{"formula": "ErMoO4Br", "sg": "C2/m", "case": "O vacancy", "xc": "ML-hybrid DFT (HSE06)", "remark": "further charges may be stable; 4f levels left out", "transition level above valence band (+1/0) [eV]": 2.4}
{"formula": "Ca2MnN3", "sg": "Cmce", "case": "Ca_N defect", "xc": "ML-r2SCAN with HSE06 band edges", "remark": "further charges may be stable", "transition level above valence band (+1/0) [eV]": 1.2}
{"formula": "CdTmAsSe", "sg": "R3m", "case": "Ta_Tm defect", "xc": "ML-hybrid DFT (HSE06)", "remark": "further charges may be stable; 4f levels left out", "transition level above valence band (+1/0) [eV]": 0.8}
{"formula": "Sr3GeO5", "sg": "P4/ncc", "case": "Ho_Sr defect", "xc": "ML-r2SCAN with HSE06 band edges", "remark": "further charges may be stable; 4f levels left out", "transition level above valence band (+1/0) [eV]": 4.2}
{"formula": "Sc3AsP3Se9S4", "sg": "P321", "case": "v_S defect", "xc": "ML-hybrid DFT (HSE06)", "remark": "further charges may be stable", "transition level above valence band (+1/0) [eV]": 0.5}
{"formula": "KRaEuWO6", "sg": "F-43m", "case": "Zr_Eu defect", "xc": "ML-r2SCAN with HSE06 band edges", "remark": "further charges may be stable", "transition level above valence band (+1/0) [eV]": 2.8}
{"formula": "ZnSiAsP", "sg": "Cc", "case": "Eu_Zn defect", "xc": "ML-r2SCAN with HSE06 band edges", "remark": "further charges may be stable", "transition level above valence band (+1/0) [eV]": 0.5}
{"formula": "Li3Ca2Mg4P5", "sg": "P3221", "case": "Cr_Ca defect", "xc": "ML-r2SCAN+rVV10 with HSE06 band edges", "remark": "further charges may be stable", "transition level above valence band (+1/0) [eV]": 0.4}